Estimates for ideal, clean interfaces

## HoS(100) (Fm-3m)/TiSi₂(001) (Cmcm) interface
estimated r²SCAN+rVV10 results
work of separation: 1.49 J/m²

## Sr₃BiN(110) (Pm-3m)/Xe(110) (Fm-3m) interface
estimated r²SCAN+rVV10 results
work of separation: 0.19 J/m²

## NbGa₃(101) (I4/mmm)/BaSrTi₂O₆(110) (I4mm) [perovskite (100)] interface
estimated r²SCAN+rVV10 results
remark: this method failed a lab check: work of separation
work of separation: 1.38 J/m²

## delafossite-structured PdCoO₂(01−12)/Sc(0001) interface
estimated r²SCAN+rVV10 results
remark: this method has passed no lab check, and failed one on pairs that react
work of separation: 4.17 J/m²

## Li(111) (Im-3m)/BaNiO₃(10-10) (P6₃/mmc) interface
estimated r²SCAN+rVV10 results
remark: this method failed a lab check: work of separation
work of separation: 2.12 J/m²

## TaB₂(10-12) (P6/mmm)/PaAs₂(001) (P4/nmm) interface
estimated r²SCAN+rVV10 results
work of separation: 2.34 J/m²

## AgInO₂(01-12) (R-3m)/Bi₂MgO₆(110) (P4₂/mnm) interface
estimated r²SCAN+rVV10 results
work of separation: 1.68 J/m²

## K₃Sb(10-10) (P6₃/mmc)/Sb₂S₃(100) (Pnma) interface
estimated r²SCAN+rVV10 results
work of separation: 0.5 J/m²

## Sn(100) (I4₁/amd)/Zr(0001) (P6₃/mmc) interface
estimated r²SCAN+rVV10 results
work of separation: 3.19 J/m²

## Fm-3m Ir(110) on Cmcm CaAg(001)
estimated r²SCAN+rVV10 results
work of separation: 3.16 J/m²

## TaAs(103) (I4₁md)/Ho(10-10) (P6₃/mmc) interface
estimated r²SCAN+rVV10 results
work of separation: 2.98 J/m²

## PaAs(100) (Fm-3m)/BaNb₇O₉(001) (P4/mmm) interface
estimated r²SCAN+rVV10 results
work of separation: 2.34 J/m²

## P-3m1 CaMg2Bi2(0001) on Fm-3m YN(100)
estimated r²SCAN+rVV10 results
work of separation: 0.92 J/m²

## P2/c MgWO4(110) on R-3m SrZrN2(10-14)
estimated r²SCAN+rVV10 results
work of separation: 1.19 J/m²

## BaNb₇O₉(001) (P4/mmm)/Cu(110) (Fm-3m) interface
estimated r²SCAN+rVV10 results
work of separation: 1.43 J/m²

## NdZn(110) (Pm-3m)/Dy₂O₃(110) (Ia-3) interface
estimated r²SCAN+rVV10 results
remark: this method failed a lab check: work of separation
work of separation: 1.82 J/m²

## NiSi₂(111) (Fm-3m)/SmRh(110) (Pm-3m) interface
estimated r²SCAN+rVV10 results
work of separation: 2.9 J/m²

## PbTe(111) (Fm-3m)/BeO(0001)B (P6₃mc) interface
estimated r²SCAN+rVV10 results
work of separation: 0.55 J/m²

## Pn-3m Ag2O(100) on Pa-3 MgSe2(100)
estimated r²SCAN+rVV10 results
work of separation: 1.69 J/m²

## ruthenium diboride-structured OsB₂(210)/Pt(001) interface
estimated r²SCAN+rVV10 results
remark: this method has passed no lab check, and failed one on pairs that react
work of separation: 4.09 J/m²

## Bi₄Si₃O₁₂(110) (I-43d)/HfO₂(100) (P4₂/nmc) interface
estimated r²SCAN+rVV10 results
work of separation: 1.4 J/m²

## CaO(100) (Fm-3m)/Rb₂PtS₂(013) (Immm) interface
estimated r²SCAN+rVV10 results
work of separation: 0.59 J/m²

## I4/mmm Ba3In2O6(001) on P63/mmc CaIn2P2(10-10)
estimated r²SCAN+rVV10 results
work of separation: 0.86 J/m²

## YSi₂(11-20) (P6/mmm)/ZrO₂(101) (P4₂/nmc) interface
estimated r²SCAN+rVV10 results
remark: this method failed a lab check: work of separation
work of separation: 0.92 J/m²